Compound	Symmetry	System	Functional	Remark	Result
Rb3Al2CdP7	P21/m	-	ML-r2SCAN+rVV10	-	E_form -0.6 eV per atom
I2TeCl6 (110) surface	Fm-3m	-	ML-r²SCAN	-	surface formation energy 0.1 J/m²
In0.1875Ga0.8125As/In0.875Al0.125P on GaAs(001)	-	-	ML-HSE06+SOC	this method failed a lab check	electron barrier from In0.1875Ga0.8125As into In0.875Al0.125P 0.2 eV
TiNi2Ga on diamond(111)	-	-	ML-r2SCAN with HSE06 band edges	this method failed a lab check	Ec − EF at the interface 4.1 eV
Pt2Si/c-BN (001) contact	-	-	ML-r2SCAN with HSE06 band edges	this method failed a lab check	Ec − EF at the interface 3.3 eV
Ti2N on GaP(001)	-	-	ML-r²SCAN	-	interfacial energy γ 0.8 J/m²
EuMo2As2	I4/mmm	(001) surface	ML-r²SCAN	-	surface formation energy 0.8 J/m²
Mg3In9Ir3S5	R3	-	ML-r²SCAN	-	predicted electronic band gap 0.1 eV
Mg4ZnS5	I-4	-	ML-r2SCAN and r2SCAN+rVV10	-	static dielectric constant ε0 7
a-Ga40As27S33 (at.%)	-	-	ML-r2SCAN+rVV10	a learned potential made the glass	energy of formation ΔEf -0.4 eV per atom
BaCa3Ge2	Pmc21	-	ML-r²SCAN	-	mh* 0.6 mₑ
Hf6Cd4Tl2Ir3	P3m1	(0001) surface	ML-RPBE	-	RPBE adsorption energy of H 0.2 eV
Mn2Zn3Te5	I-4m2	manganese-site ruthenium (Ru_Mn)	ML-r2SCAN+rVV10 with HSE06 band edges	further charges may be stable	donor level (+/0) above Ev 0.4 eV
TiAl (101) bonded to Hf-terminated HfB2 (0001)	-	-	ML-r2SCAN+rVV10	this method failed a lab check	ideal work of separation (W_sep) 4.1 J/m²
La48Ga16Fe7Ni	I4/m	-	ML-r²SCAN	-	ħω_p 1.4 eV
CuPd5Pt6 (001) surface	Immm	-	ML-RPBE	-	RPBE adsorption energy of OH 0.6 eV